Surrogate-model predictions

zinc-blende ZnS, N_S-O_i complex by ML-estimated HSE06 (remark: shallow levels aren't counted) -> (+1/0) level measured from the valence band maximum 0.38 eV
β-Ga2O3 in C2/m, Se_O-Zn_Ga pair by ML-HSE06 -> energy gain upon Se_O(+2) + Zn_Ga(-1) → Se_O–Zn_Ga(+1) 1.25 eV
wurtzite GaN in P63mc, Be in place of one Ga atom next to Sr on the Ga site by ML-predicted HSE06 (remark: shallow levels aren't counted) -> 0/-1 ionization level above the VBM 0.86 eV
Hf0.5Zr0.5O2 in hafnia's polar orthorhombic form, with Hf and Zr in alternate (001) planes, complex of Y on the Zr sublattice and the Be_i defect at nearest-neighbour separation by ML-HSE06 -> reaction energy gain for Y_Zr(-1) + Be_i(+2) → Y_Zr–Be_i(+1) 0.46 eV